Q: What does ML-r2SCAN meta-GGA give for CaScGaTeSe6 (C2)?
A: The modulus of elasticity in shear is 17.8 GPa.

Q: What does ML-r2SCAN meta-GGA give for Sr2AlHO3 (P3m1) (at 300 K)?
A: The kL (no isotope scattering) is 5.5 W/m·K.

Task: estimate the ML-HSE06 hybrid DFT result for RaSrMg4O8 (Pmmm).
Answer: ΔHf -2.21 eV per atom

Task: estimate the ML-r²SCAN+rVV10 result for K(110) on CaTiO3(001) (orthorhombic perovskite structure) (remark: this method failed a lab check).
Answer: ideal work of separation 0.70 J/m2

Q: What does ML-r²SCAN+rVV10 give for NpGa2Ge2Te3 (Imm2)?
A: The ΔHf is -0.46 eV per atom.

Q: What does an ML model of the study of adsorption in HSE06 (starting from r²SCAN+rVV10's structures) give for the (010) surface of KP5 (Pmc21)?
A: The ΔE_ads(CO) at the HSE06 level is -0.12 eV.

Task: estimate the ML-r²SCAN+rVV10 result for a Cu(001)/Al-terminated aluminium diboride-structured AlB2(10−14) stack (remark: this method failed a lab check).
Answer: ideal work of separation 2.85 J/m2

Q: What does ML-r2SCAN meta-GGA give for PaCo2Ga (Fm-3m)?
A: The modulus of elasticity in shear is 43.4 GPa.

Q: What does ML-r2SCAN meta-GGA give for ordered RhP0.5As0.5 (Pmn21)?
A: The intraband plasma frequency is 3.29 eV.

Task: estimate the ML-r2SCAN meta-GGA result for BiNiVO5 (P21/c).
Answer: electronic contribution to the dielectric constant 5.05

Q: What does ML-RPBE give for ordered AgGa0.5Al0.5O2(10-10) (P-3m1)?
A: The DFT-RPBE OH adsorption energy is 1.63 eV.

Task: estimate the ML-r2SCAN meta-GGA result for La9In2Ta (P4/mmm).
Answer: ΔHf -0.16 eV per atom

Task: estimate the ML-DD-RSH-CAM result for a Ge-on-Sb substitution (Ge_Sb) in ordered AlSb0.125As0.875 (F-43m) (remark: further charges may be stable).
Answer: (-/0) acceptor level above the valence band 0.42 eV

Task: estimate the ML-HSE06 hybrid DFT result for Mo on Si's site in SiC (P63mc) (remark: further charges may be stable).
Answer: (0/+) donor level above the valence band 1.20 eV

Q: What does ML-r2SCAN meta-GGA give for amorphous As59Mg31Y10 oxynitride with 9% N (remark: a learned potential made the glass)?
A: The predicted bandgap with tail states is 3.16 eV.

Q: What does ML-r²SCAN+rVV10 give for Hf0.75Zr0.21Al0.04O1.053N0.618 glass (remark: a learned potential made the glass)?
A: The ΔE_form is -2.92 eV per atom.

Q: What does an ML model of a learned potential give for amorphous La37Al34Si24Mg5 oxynitride with 35% N?
A: The ρ_mass is 4.50 g/cm^3.

Task: estimate the ML-r2SCAN meta-GGA result for amorphous Si39Sr35Al18Sc8 oxide (remark: a learned potential made the glass).
Answer: predicted bandgap with tail states 4.33 eV

Task: estimate the ML-r²SCAN+rVV10 result for Hg2Sn2S5 (P213).
Answer: electron effective mass 0.74 m₀

Task: estimate the ML-r²SCAN+rVV10 result for amorphous As41Ag3Se56 (remark: a learned potential made the glass).
Answer: modulus of elasticity 17.2 GPa

Task: estimate the ML-DD-r²SCANH with spin-orbit coupling result for DyYGa4As6 (P-1) (remark: 4f levels left out).
Answer: predicted energy gap 0.79 eV

Task: estimate the ML-r2SCAN meta-GGA result for amorphous Ir65Al35 oxide (remark: a learned potential made the glass).
Answer: total dielectric constant (electronic + ionic) 12.0

Q: What does ML-r²SCAN+rVV10 give for C6O2Br2ClF (P21/c)?
A: The electron effective mass is 4.1 m₀.

Q: What does ML-r2SCAN meta-GGA give for the Ga2AsP(001)–Nb5Si3 interface?
A: The interfacial energy is 1.04 J/m2.